A fitted model's guesses for real and hypothetical materials:

ML-r2SCAN+U run on monoclinic Sr2As3S9 [P2_1, no. 4] finished: total magnetic moment per atom = 0.000 μB/atom